Surrogate-model predictions (not first-principles results):

InAg3Bi2Se2S6 (P41) / ML-r²SCAN+U / mean electron effective mass 0.62 m_e
Ca$_{4}$Pd$_{2}$Pb$_{4}$S$_{5}$O$_{5}$ (P2$_{1}$/c) / ML-r²SCAN+rVV10 / mean electron effective mass 0.58 m_e
calcium orthostannate (P4$_{3}$22) / ML-r²SCAN+U / mean electron effective mass 0.42 m_e
MgAl3CO6(BO3) (Pnma) / ML-DFT-r2SCAN / mean electron effective mass 0.62 m_e